Estimates for ideal, clean interfaces

According to estimated r²SCAN+rVV10, cubic ZrRu(111)/cubic TaN(100) has a work of separation of 3.4 J/m².
At the estimated r²SCAN+rVV10 level, a Pt(111)/N-terminated ε-Fe2N-type Ta2N(11−21) stack (remark: this method has passed no lab check, and failed one on pairs that react) shows a work of separation of 3.1 J/m².
According to estimated r²SCAN+rVV10, CsCl-type ErMg(110)/orthorhombic SrH2(100) (remark: this method failed a lab check: work of separation) has a work of separation of 1.2 J/m².
According to estimated r²SCAN+rVV10, Pm-3m RuAl(111) on I4/mcm CuAl2(110) has a work of separation of 5.1 J/m².